All results below come from a machine-learned surrogate that estimates what the named method would give; none is a calculation or measurement. Some random noise has been added.

Question: For the Al(111)/fluorite-type SrF2(110) interface with O impurities at 5.7e14 cm⁻² (remark: this method failed a lab check: a work of adhesion's change between two substrates), what is the relaxed adhesion energy (work per area to split the interface, minimized over which surface keeps the impurity) in ML-r2SCAN+rVV10? Answer: about 0.7 J/m².
For the work of separation for a film of Rh(001) on orthorhombic perovskite-type CaTiO3(100) with a sheet density of 6.1e14 F atoms per cm² at the interface (remark: not checked against measurements), the ML-r²SCAN value is about 1.54 J/m².
In this work, the work of separation for the interface between In(101) and TiSi-terminated Mn5Si3-type Ti5Si3(0001) containing 9.1e14 atoms/cm² of N (remark: not checked against measurements) at the ML-r²SCAN level is 0.68 J/m².
We consider In(101)/ZrO2(111) (baddeleyite type) with a sheet density of 3.4e14 C atoms per cm² between film and substrate (remark: this method failed a lab check: a work of adhesion's change between two substrates), for which the ML-r2SCAN+rVV10 separation energy per unit area (after relaxation, impurity kept on the side that minimizes the energy) is 0.6 J/m².
Property: film-substrate work of separation (including relaxation, with the impurity remaining on the surface where it is more stable); system: the In(101)/zircon-type ScPO4(100) boundary decorated with 2.6 atoms/nm² of F (remark: this method failed a lab check: a work of adhesion's change between two substrates); ML-r2SCAN+rVV10 value: 0.8 J/m².
If you need the relaxed work of separation for Ti-terminated 211 MAX-type Ti2SC(0001) coated with Au(111), with B at a dose of 1.6e14 cm^-2 at the boundary (remark: not checked against measurements), ML-r²SCAN gives 3.22 J/m².
For Cu(001) bonded to MnP-type NiSi(011) with N impurities at 7.6e14 cm⁻² in between (remark: not checked against measurements), we find the ML-r²SCAN relaxed work of separation to be about 1.81 J/m².
The ML-r²SCAN data give the relaxed adhesion energy (work per area to split the interface, minimized over which surface keeps the impurity) for the NiAl(110)/β-YF3-type YF3(010) interface after the addition of C at a coverage of 0.38 ML (remark: not checked against measurements) as 0.4 J/m².
The ML-r2SCAN+rVV10 functional places the separation energy per unit area (after relaxation, impurity kept on the side that minimizes the energy) for a film of Rh(111) on calcite-type CaCO3(10-14) with a sheet density of 1.1e15 Mg atoms per cm² at the interface (remark: this method failed a lab check: a work of adhesion's change between two substrates) at 0.68 J/m².
Here the relaxed work of adhesion for Al3Sc(111)/rock salt-type ZrC(001) with an amount of Cl equivalent to 0.40 ML between film and substrate (remark: this method has passed no lab check, and failed one on pairs that react) is given by ML-r2SCAN+rVV10 as 0.7 J/m².
For reference, the ML-r²SCAN work of separation (relaxed, with the impurity staying on whichever surface gives the lower energy) for NiAl(110) bonded to γ-LiAlO2-type LiAlO2(100) with 2.3e14 atoms/cm² of Cl in between (remark: not checked against measurements) is 0.0 J/m².
For Mo(110)/Pd-terminated delafossite-type PdCoO2(0001) with S at a dose of 5.8e14 cm^-2 between film and substrate (remark: this method has passed no lab check, and failed one on pairs that react), the ML-r2SCAN+rVV10 relaxed work of separation (impurity left on the energetically preferred surface) is about 2.6 J/m².
The ML-r²SCAN prediction for the interfacial work of separation of Ti(0001) on WC-terminated ζ-Fe2N-type W2C(110) with an amount of S equivalent to 2/3 ML between them (remark: not checked against measurements) is about 2.7 J/m².
